Values estimated by a neural network for materials that may not exist

Crystal & Symmetry & Theory & Result \\
\hline
Ba10VGa7Cu2S12N4 & C2/c & ML-r2SCAN & electronic permittivity by r2SCAN 6.4 \\
BiPt & P6$_{3}$/mmc, No. 194 & ML-r2SCAN & resistivity at 300 K 13 μΩ cm \\
CuSc$_{2}$O$_{4}$ & P4/ncc, No. 130 & ML-HSE06 & estimated band gap 3.3 eV \\
Ca2IrB10 & Pbam & ML-r2SCAN & plasma frequency 2.5 eV \\